Estimates, from a fitted model

# ML-estimated θ_D [kelvin]
SiSb3Br5, 136
Ti2CSe, 621
Sr2Cr3(PO)2, 370
SrAg2SnS2Se2, 178
K5ZnNO2, 261
Cs3BAs2, 114
Ag2BaS2Se2Sn, 172
YLuDyHoErIr5, 226